Surrogate-model predictions

| formula | symmetry | system | method | result |
|---|---|---|---|---|
| wurtzite GaN | - | substitutional Cl on the N site next to a single Fe atom replacing Ga | ML-estimated HSE06 | binding energy, neutral complex from neutral partners 1.81 eV |
| θ-Al2O3 | C2/m | one Zn atom in place of a host Al atom immediately neighbouring the Ga_Al substitutional defect | surrogate HSE06 | charge-conserving binding energy for Ga_Al(0) + Zn_Al(0) → Ga_Al–Zn_Al(0) -0.01 eV |
| 4H-SiC | - | Ga on Si's site next to Se on C's site | ML-HSE06 | pair binding energy (Ga_Si(-1) + Se_C(+1) → Ga_Si–Se_C(0)) 0.93 eV |
| wurtzite AlN | - | S_N-Co_i complex | estimated HSE06 | complex binding energy for total charge +3 -1.37 eV |
| HfO2 | Pca21 | Lu_Hf substitutional defect next to substitutional N on the O site | ML-estimated HSE06 | neutral binding energy 1.47 eV |
| bixbyite In2O3 | - | vacancy left by a missing In atom and Ag at a site normally held by In on neighbouring sites | ML-HSE06 | energy lowering upon pairing, Ag_In(0) + v_In(+1) → Ag_In–v_In(+1) 1.61 eV |
| diamond-cubic Ge | - | nearest-neighbour pair of Zn at a site normally held by Ge and Sn on the Ge sublattice | ML-predicted HSE06 | binding energy with pair and constituents neutral 0.1 eV |